Estimated by a model fitted to DFT

Q: What does ML-predicted r2SCAN+rVV10 give for a film of Pm-3m TmAu(100) on Cmcm CaSO4(010) (remark: this method failed a lab check: work of separation)?
A: The ideal work of separation is 0.9 J m⁻².